Machine-learning estimates, not calculations

With ML-estimated r2SCAN+rVV10, we obtain for P4/nmm PaAs2(001) on Pa-3 RuS2(100) (remark: this method failed a lab check: work of separation) a separation work of 2 J m-2.
Calculations on monoclinic HgCdO2 (010) with a B27-TiB (001) overlayer with ML-estimated r2SCAN+rVV10 (remark: this method failed a lab check: work of separation) yield a separation work of 4.4 J m-2.
With ML-estimated r2SCAN+rVV10, we obtain for cubic copper niobium sulfide (100) with a hexagonal Nb3Te4 (10-10) overlayer (remark: this method failed a lab check: work of separation) a separation work of 1.1 J m-2.
With ML-estimated r2SCAN+rVV10, we obtain for B2 HoRh (110) with an A15 Nb3Au (100) overlayer a separation work of 3.3 J m-2.
With ML-estimated r2SCAN+rVV10, we obtain for CrB-type tantalum monoboride (111) with a bcc vanadium (110) overlayer a separation work of 5.3 J m-2.
With ML-estimated r2SCAN+rVV10, we obtain for CuAu (101) on top of C-terminated Ti3AlC (001) (remark: this method has passed no lab check, and failed one on pairs that react) an ideal work of separation (W_sep) of 2.6 J m-2.
Calculations on Pt3Sn (111) on top of niobium nitride (110) with ML-estimated r2SCAN+rVV10 (remark: this method has passed no lab check, and failed one on pairs that react) yield an ideal work of separation (W_sep) of 3.3 J m-2.
Calculations on P6/mmm YSi2(10-10) on P6/mmm TaB2(10-11) with ML-estimated r2SCAN+rVV10 yield a separation work of 2.1 J m-2.